glassy SnAgSe (atomic ratio Sn:Ag:Se = 33:6:61) | ML-r2SCAN (remark: a learned potential made the glass) | DC dielectric constant 22.2
Sc2Mg3Ag2 (C2/m) | ML-r2SCAN | G-modulus 26.3 GPa
glassy AsPTeSe (atomic ratio As:P:Te:Se = 16:51:27:6) | ML-r2SCAN+rVV10 (remark: a learned potential made the glass) | elastic modulus 24.3 GPa
LiRb₃Br₄(111) (No. 59) | ML-r2SCAN+rVV10 | VBM depth below vacuum 5.68 eV